Surrogate-model predictions

ML-estimated HSE06 run on monoclinic hafnium oxide, Nb_Hf-P_Hf pair finished: binding energy (positive if they attract) (Nb_Hf(0) + P_Hf(+1) → Nb_Hf–P_Hf(+1)) = 0.16 eV
ML-predicted r2SCAN run on hexagonal silicon carbide (SiC) [P63mc, hexagonal], manganese interstitial migration, 4H, charge state 0 finished: migration barrier = 2.42 eV
surrogate HSE06 run on wurtzite gallium nitride, As_Ga-Ti_Ga pair (remark: shallow levels aren't counted) finished: transition level below conduction band (+1/0) = 0.38 eV
ML-predicted HSE06 run on A-lanthanum oxide, Ge_La-I_O pair finished: binding energy (positive if they attract) (Ge_La(+1) + I_O(+5) → Ge_La–I_O(+6)) = 0.89 eV
estimated HSE06 run on monoclinic HZO (HfZrO4) [Pc, monoclinic], As_Hf-H_i pair, long-range-ordered alloy finished: binding energy (positive if they attract) (between neutral defects) = 2.92 eV
estimated HSE06 run on w-aluminum nitride, Ni_Al-O_i pair (remark: shallow levels aren't counted) finished: transition level below conduction band (-1/-3) = 1.89 eV
estimated HSE06 run on baddeleyite (zirconia), Si_Zr-Zn_Zr pair finished: binding energy (positive if they attract) (between neutral defects) = 1.01 eV
estimated HSE06 run on bixbyite indium oxide [Ia-3, cubic], P_In-Co_i pair (remark: shallow levels aren't counted) finished: transition level above valence band (+3/+2) = 1.82 eV
surrogate HSE06 run on Si2N2O [Cmc21], Ta on Si's site next to a vacancy of N finished: binding energy (positive if they attract) (between neutral defects) = 3.86 eV
estimated HSE06 run on theta-alumina, P_Al-Si_Al pair finished: binding energy (positive if they attract) (Fermi level at mid-gap) = -0.93 eV
ML-estimated HSE06 run on rhombohedral perovskite lanthanum aluminate, P_O-Si_Al pair (remark: shallow levels aren't counted) finished: transition level above valence band (+8/+6) = 0.63 eV
ML-HSE06 run on diamond cubic Si [Fd-3m], interstitial Cr next to interstitial Mn (remark: shallow levels aren't counted) finished: transition level above valence band (+2/+1) = 0.37 eV
ML-HSE06 run on zircon-type hafnium silicate, B_Si-Re_Si pair finished: binding energy (positive if they attract) (B_Si(-1) + Re_Si(+3) → B_Si–Re_Si(+2)) = 1.11 eV
estimated HSE06 run on wurtzite zinc oxide, Cu_Zn-Cu_Zn pair finished: binding energy (positive if they attract) (Cu_Zn(0) + Cu_Zn(0) → Cu_Zn–Cu_Zn(0)) = 0.19 eV
surrogate HSE06 run on BAs [F-43m], H migration by the interstitial mechanism, zinc-blende, charge -1 finished: migration barrier = 1.09 eV
ML-HSE06 run on CdTe [F-43m], S migration by the vacancy mechanism, zinc-blende, on Te's site, paired with a vacancy of Te, charge +1 finished: migration barrier = 1.46 eV